Task: estimate the ML-r2SCAN+rVV10 result for triclinic C9H9NKO7PS (No. 2).
Answer: average electron effective mass 8.1 m_0

Task: estimate the ML-r2SCAN+rVV10 result for tetragonal Ag4I3F (No. 121).
Answer: average electron effective mass 0.240 m_0